Formula  Space group  Method  Result
orthorhombic Ti<sub>2</sub>PdSc(010) surface  Cmcm  ML-RPBE  adsorption energy of C by RPBE 0.79 eV
monoclinic Ti<sub>5</sub>O(001) surface  C2/m  an ML model of the study of adsorption in HSE06 (starting from r2SCAN's structures)  adsorption energy of OH by HSE06 -2.60 eV
hexagonal OsTm<sub>2</sub>Te(0001) surface  P6<sub>3</sub>/mmc  ML-r2SCAN  adsorption energy of N by r2SCAN -1.56 eV
orthorhombic RhNi<sub>3</sub>Se<sub>2</sub>(131) surface  Cmmm  ML-r2SCAN  adsorption energy of O by r2SCAN 0.88 eV